PSr₂Zn (space group #38) was studied in ML-r²SCAN+rVV10, where its ε2 at 633 nm equals 8.9.
Within ML-DFT-r2SCAN, ordered Sr₀.₅Ca₀.₅AgGe (space group #164) is found to have an ε2 at 633 nm of 13.9.
Within ML-DFT-r2SCAN, Au₁₆Ca₇LaPt₇Rh (space group #1) is found to have an ε2 at 633 nm of 17.7.
Within ML-DFT-r2SCAN, NbRu₃ (space group #187) is found to have an ε2 at 633 nm of 43.0.
Ac₃As₂Sb (space group #71) was studied in ML-r²SCAN+rVV10, where its ε2 at 633 nm equals 7.4.
Within ML-DFT-r2SCAN, Ag₂Ba₆Cu (space group #216) is found to have an ε2 at 633 nm of 7.1.
Within ML-DFT-r2SCAN, As₃CuGeLa₂Ni₃ (space group #99) is found to have an ε2 at 633 nm of 15.2.
Within ML-DFT-r2SCAN, La₄Sc₆Se₅Sn₅ (space group #79) is found to have an ε2 at 633 nm of 13.2.
Within ML-DFT-r2SCAN, AlCoFe₂GaNiRh₂ (space group #12) is found to have an ε2 at 633 nm of 24.0.
Al₉Ir₄Mg₆Ni₂ (space group #123) was studied in ML-DFT-r2SCAN, where its ε2 at 633 nm equals 18.0.
FeLaSiY (space group #38) was studied in ML-DFT-r2SCAN, where its ε2 at 633 nm equals 19.1.
Au₂CuY (space group #38) was studied in ML-DFT-r2SCAN, where its ε2 at 633 nm equals 13.7.
Within ML-DFT-r2SCAN, YTi6Sn2 (space group P3m1) is found to have an ε2 at 633 nm of 22.0.
Within ML-DFT-r2SCAN, Ba₈Be₄Pd (space group #46) is found to have an ε2 at 633 nm of 8.1.
Within ML-DFT-r2SCAN, Bi₄InS₆Te₅ (space group #225) is found to have an ε2 at 633 nm of 15.5.
BaCoSc₂ (space group #63) was studied in ML-DFT-r2SCAN, where its ε2 at 633 nm equals 17.1.